* ordered Mg0.2Zn0.8Se (P3m1), Zn interstitial: ML-HSE06 (remark: further charges may be stable) (+/0) charge transition level above the VBM 1.92 eV
* PaRuMn (P-62m): ML-r2SCAN predicted E_g 0.00 eV
* Na2SrSiTe4 (P1): ML-r2SCAN optical dielectric constant calculated with r2SCAN 5.70
* Y (0001)/LaAlO3 (10−14) (rhombohedral perovskite structure) stack: ML-r2SCAN+rVV10 (remark: this method failed a lab check) reversible work per unit area to separate the interface into two free surfaces 1.92 J/m2
* Ge (111)–Pd5In3 interface: ML-r2SCAN with HSE06 band edges (remark: this method failed a lab check) Φ_Bn 0.65 eV
* hafnium aluminum oxide glass (Al/(Hf+Al) = 0.46): ML-r2SCAN with HSE06's shift (remark: a learned potential made the glass; this method failed a lab check) predicted Tauc optical gap 5.71 eV
* MgZnTe2 (P-4m2), Zn on Mg's site, in the growth that favours it most: ML-r2SCAN+rVV10 with HSE06 band edges (remark: further charges may be stable) ΔH_f (E_F = E_VBM + E_g/2) -0.04 eV
* K4BaCl6 (R3m), (0001) face: ML-r2SCAN+rVV10 E_vac − E_VBM 6.61 eV
* BiIn2O5 (C2/c), (11-1) face: ML-r2SCAN workfunction 5.44 eV
* ordered Si0.875Ge0.125O2 (Immm), germanium–silicon anti-site defect pair, charge: 0: ML-r2SCAN close anti-site pair energy -0.24 eV
* HfV2O7 (Pa-3), F substituting for O: ML-r2SCAN with HSE06 band edges (remark: further charges may be stable) (+/0) charge transition level above the VBM 3.22 eV
* InxGa1−xAs (x = 0.3125)/GaAs1−xPx (x = 0.125) heterojunction, pseudomorphic on InP(001): ML-HSE06 + SOC (remark: this method failed a lab check) valence band lineup (In0.3125Ga0.6875As measured from GaAs0.875P0.125) -0.08 eV